Surrogate-model predictions

ML-predicted HSE06 run on alpha-quartz silicon(IV) oxide, defect pair of a Sr dopant on a Si site and a Hf dopant on a Si site finished: binding energy of the complex for Hf_Si⁰ + Sr_Si⁻ ⇌ (Hf_Si-Sr_Si)⁻ (energy released on pairing) = 0.55 eV
ML-HSE06 run on alpha-quartz germanium(IV) oxide (space group P3₁21), defect pair of a Mg dopant on a Ge site and a Lu dopant on a Ge site finished: binding energy of the complex for Lu_Ge⁰ + Mg_Ge⁰ ⇌ (Lu_Ge-Mg_Ge)⁰ (energy released on pairing) = 2.15 eV
ML-predicted HSE06 run on ceria (ceric oxide) (space group Fm3̄m), defect pair of a Cu interstitial defect and a Cr interstitial defect (remark: shallow levels aren't counted) finished: (2+/+) charge transition level below the CBM = 0.7 eV
ML-estimated HSE06 run on 4H-SiC (space group P63mc), S on C's site next to interstitial Co finished: binding energy of the complex for S_C⁰ + Coᵢ⁰ ⇌ (S_C-Coᵢ)⁰ (energy released on pairing) = 0.91 eV
ML-estimated HSE06 run on hafnium(IV) oxide (space group Pca2₁), defect pair of a W dopant on a Hf site and a W dopant on a Hf site finished: binding energy of the complex for neutral defects (energy released on pairing) = 0.23 eV
surrogate HSE06 run on wurtzite GaN (space group P63mc), Zr on Ga's site next to interstitial Cr (remark: shallow levels aren't counted) finished: (2+/+) charge transition level above the VBM = 2.09 eV
surrogate r²SCAN run on cobalt disilicide (space group Fm3̄m), Si-vacancy-assisted migration of Si-site Sn, fluorite-type finished: migration barrier = 2.15 eV
ML-HSE06 run on C (space group Fd-3m), interstitial Cl next to interstitial N finished: binding energy of the complex for neutral defects (energy released on pairing) = 4.12 eV
surrogate r²SCAN run on magnesium monoxide, Cl interstitial migration, 1- charge state finished: migration barrier = 1.47 eV
estimated HSE06 run on bixbyite diindium trioxide (space group Ia3̄), defect pair of a Na interstitial defect and a Mg dopant on an In site (remark: shallow levels aren't counted) finished: (+/0) charge transition level below the CBM = 2.23 eV
estimated HSE06 run on β-trisilicon tetranitride (space group P6₃/m), defect pair of a Sn dopant on a Si site and a Sc dopant on a Si site finished: binding energy of the complex for Fermi level at the conduction band minimum (energy released on pairing) = -0.75 eV
estimated HSE06 run on cubic BAs (space group F-43m), F on As's site next to F on As's site finished: binding energy of the complex for F_As⁻ + F_As⁰ ⇌ (F_As-F_As)⁻ (energy released on pairing) = 1.63 eV
ML-predicted r²SCAN run on lanthanum sesquioxide (space group P3̄m1), I interstitial migration, hexagonal, 1- charge state finished: migration barrier = 0.89 eV
ML-estimated HSE06 run on wurtzite AlN (space group P63mc), In on Al's site next to a vacancy of Al finished: binding energy of the complex for In_Al⁰ + V_Al⁰ ⇌ (In_Al-V_Al)⁰ (energy released on pairing) = 0.09 eV
ML-predicted HSE06 run on baddeleyite (zirconium(IV) oxide), defect pair of a Nb dopant on a Zr site and a Cu dopant on a Zr site finished: binding energy of the complex for Cu_Zr³⁻ + Nb_Zr⁰ ⇌ (Cu_Zr-Nb_Zr)³⁻ (energy released on pairing) = 0.24 eV
ML-estimated HSE06 run on elemental silicon, defect pair of B on a lattice site and Ag on a lattice site (remark: shallow levels aren't counted) finished: (0/−) charge transition level above the VBM = 0.54 eV
ML-HSE06 run on rutile titanium(IV) oxide (space group P4₂/mnm), defect pair of a W dopant on a Ti site and a Lu dopant on a Ti site (remark: shallow levels aren't counted) finished: (−/2−) charge transition level above the VBM = 3.38 eV
ML-estimated r²SCAN run on Cu2O (space group Pn-3m), Mn migration by the interstitial mechanism, cuprite, charge +1 finished: migration barrier = 0.5 eV
ML-HSE06 run on germanium, defect pair of a native Ge interstitial and N on a lattice site (remark: shallow levels aren't counted) finished: (+/−) charge transition level above the VBM = 0.65 eV
ML-estimated HSE06 run on zincblende SiGe (space group F4̄3m), defect pair of a B dopant on a Ge site and an Al dopant on a Si site, ordered mixed crystal finished: binding energy of the complex for Fermi level at the conduction band minimum (energy released on pairing) = -0.31 eV
surrogate HSE06 run on BN (space group F-43m), In on B's site next to interstitial vanadium (V, which isn't a vacancy) (remark: shallow levels aren't counted) finished: (+/0) charge transition level above the VBM = 4.23 eV
ML-predicted HSE06 run on β-Ga2O3 (space group C2/m), Be on Ga's site next to Nb on Ga's site finished: binding energy of the complex for neutral defects (energy released on pairing) = 3.01 eV
ML-HSE06 run on alpha-Al2O3 (space group R-3c), S on O's site next to Sc on Al's site finished: binding energy of the complex for S_O⁰ + Sc_Al²⁻ ⇌ (S_O-Sc_Al)²⁻ (energy released on pairing) = 0.76 eV
estimated HSE06 run on gallium monoarsenide, defect pair of a F interstitial defect and a C dopant on an As site finished: binding energy of the complex for C_As⁻ + Fᵢ⁺ ⇌ (C_As-Fᵢ)⁰ (energy released on pairing) = 0.81 eV
ML-HSE06 run on rhombohedral lanthanum aluminium oxide (space group R3̄c), defect pair of the La vacancy and a Zr dopant on a La site finished: binding energy of the complex for Fermi level at the conduction band minimum (energy released on pairing) = 0.22 eV
ML-predicted HSE06 run on tetragonal rutile tin(IV) oxide, defect pair of a Ni interstitial defect and the O vacancy (remark: shallow levels aren't counted) finished: (3+/2+) charge transition level above the VBM = 1.14 eV
ML-estimated HSE06 run on indium monophosphide, defect pair of an O dopant on a P site and an As dopant on an In site finished: binding energy of the complex for Fermi level at the valence band maximum (energy released on pairing) = -0.3 eV
ML-estimated HSE06 run on gallium(III) antimonide, defect pair of a W dopant on a Ga site and a W dopant on a Ga site finished: binding energy of the complex for W_Ga⁰ + W_Ga⁰ ⇌ (W_Ga-W_Ga)⁰ (energy released on pairing) = 0.44 eV
ML-HSE06 run on ZnTe (space group F-43m), Sn on Zn's site next to Ti on Zn's site finished: binding energy of the complex for neutral defects (energy released on pairing) = 0.18 eV
estimated HSE06 run on zinc-blende AlAs (space group F-43m), B on Al's site next to interstitial Ni finished: binding energy of the complex for B_Al⁰ + Niᵢ⁰ ⇌ (B_Al-Niᵢ)⁰ (energy released on pairing) = 0.21 eV